Neural-network predictions for materials that may not exist

formula	symmetry	system	theory	remark	result
C10H11Br4GaN2	Cmc21	-	ML-hybrid DFT (HSE06)	-	predicted band-gap energy 3.92 eV
single-layer BiOBr contacted by RhTe2	-	-	ML-r²SCAN+rVV10 with HSE06 band edges	this method failed a lab check	electron injection barrier 0.23 eV
monoclinic La2CoSi2	C2/m	-	ML-r²SCAN, from the Fermi surface	-	directionally averaged Drude plasma energy 1.63 eV
Au(110) [Fm-3m] on a SnO2(101) [P4_2/mnm] substrate	-	-	ML-r²SCAN+rVV10 with HSE06 band edges	this method failed a lab check	electron injection barrier 0.19 eV
rhombohedral CdTiSe2	R-3m	-	ML-DFT (r2SCAN)	-	resistivity ρ at 300 K 102 uOhm cm
monoclinic Hg2P3Br	C2/c	Se at the P position	an ML model of the study of a defect (r²SCAN+rVV10, against HSE06's band edges)	further charges may be stable	defect formation energy (DFE) with E_F at the center of the band gap, under defect-favoring growth conditions 0.81 eV
rhombohedral K3Rb6Na3In4F24	R-3	-	ML-DFT (r2SCAN)	-	predicted band-gap energy 6.20 eV
a-Be0.9Mg0.1O/AlGaAs2 stack	-	-	ML-r²SCAN with hybrid band edges	a learned potential made the glass; this method failed a lab check	electron injection barrier 2.37 eV
a-PrO1.09N0.27/single-layer WS2 stack	-	-	ML-r²SCAN with hybrid band edges	a learned potential made the glass; this method failed a lab check; 4f levels left out	electron injection barrier 2.32 eV
monoclinic C14H15NO6	C2	(110) surface, from the bulk band edges	ML-r²SCAN+rVV10	-	valence band maximum below the vacuum level 5.82 eV
amorphous zinc-tellurium-selenium (31 at.% Zn, 38 at.% Te and 31 at.% Se)	-	-	ML-r²SCAN+rVV10	a learned potential made the glass	energy of formation from the elements -0.30 eV/atom
triclinic Sc4NbCrCd2O12	P-1	calculated at 300 K	ML-DFT (r2SCAN)	-	lattice thermal conductivity κ_pure of isotopically pure material 4.4 W/(m·K)